Formula	Theory	Interface energy [J m-2]
VPt on GaAs(110)	ML-r2SCAN meta-GGA	0.93
TiCo2 on diamond (110)	ML-r2SCAN meta-GGA	3.54
Nb3Os on AlGaN2 (0001)	ML-r2SCAN meta-GGA	0.97
TiSi2 on GaN (10-10)	ML-r2SCAN meta-GGA	1.19
TiPdGe on AlGaSb2 (110)	ML-r2SCAN meta-GGA	0.72
TiSb on 3C-SiC (110)	ML-r2SCAN meta-GGA	1.91
Ti2Ga3 on AlN (0001)	ML-r2SCAN meta-GGA	2.05
Sc3CoC4 on CdSe (000-1)	ML-r2SCAN meta-GGA	-1.28